Estimates only: a machine-learned model predicted what each named method would give, and no value below is a calculation or measurement. Some random noise has been added.

Estimated HSE predicts the association energy (neutral pair from neutral constituents, isolated defects minus complex) for the vacancy–S complex (v_Si–S_Si) in zinc-blende SiGe (an ordered alloy) to be 2.2 eV.
The table lists the estimated HSE Eb for neutral pair from neutral constituents (positive means attraction) for the N_Ge–P_Ge center in diamond-cubic germanium (Fd-3m) as 1.6 eV.
For a defect pair of B at an interstitial site and substitutional Pd in silicon-I, we find the estimated HSE binding energy for neutral defects (positive = bound) to be about 3.52 eV.
Density functional theory with estimated HSE puts the binding energy E_b (isolated defects minus complex) for neutral pair from neutral constituents for the complex formed by a vanadium interstitial defect and a Fe interstitial defect in diamond cubic Si at 1.21 eV.
This section concerns the complex formed when the Nb interstitial joins the SV cluster in diamond-cubic Ge (Fd-3m, no. 227), whose incremental binding energy (separate cluster and interstitial minus the combined complex, all neutral) in estimated HSE is about 2.81 eV.
Within estimated HSE, the interstitial binding energy (relative to the existing neutral cluster and a distant neutral interstitial, positive if bound) for a single Mo interstitial added to a vacancy with four P on neighbouring lattice sites in α-Ge comes to 3.5 eV.
Result for a pair made of an interstitial Cu atom and a substitutional P dopant (Cu<sub>i</sub>–P<sub>Si</sub>) in silicon, estimated HSE level, pairing energy (isolated defects minus complex) for neutral pair from neutral constituents: 0.4 eV.
For an iron–chromium defect pair (Fe(i)–Cr(i)) in diamond-cubic Ge, the E_bind for neutral defects (positive means attraction) expected from estimated HSE is about 1.7 eV.
If estimated HSE is used for interstitial Cl bound to the vacancy-centred CV cluster in Si (remark: all defects neutral), the resulting interstitial-to-cluster binding energy is 4.5 eV.
The predicted overall cluster binding energy (all species neutral, positive when more stable than the fully separated parts) for the C2V cluster in diamond-cubic germanium (Fd3̄m, #227), using estimated HSE, is about 0.3 eV.
Property: complex binding energy for neutral defects (positive = bound); system: the Hfᵢ–Sb(Si) pair in zinc-blende Si₀.₅Ge₀.₅ (F4̄3m, no. 216, long-range-ordered alloy); estimated HSE value: -0.01 eV.
For the binding energy (neutral defects, positive if bound) of substitutional Pd adjacent to substitutional Ru in Ge (germanium), estimated HSE yields -0.19 eV.
